Properties predicted by machine learning for real and hypothetical materials (not first-principles results)

1. HfTa3N6 (C2): ML-r2SCAN cohesion energy 7.2 eV per atom
2. CsTlGeF6 (P312): ML-r2SCAN cohesion energy 4.0 eV per atom
3. In2Ga3N5 (P3m1): ML-r2SCAN cohesion energy 4.0 eV per atom
4. LaYPt4Sn2 (P-6m2, no. 187): ML-r2SCAN cohesion energy 5.7 eV per atom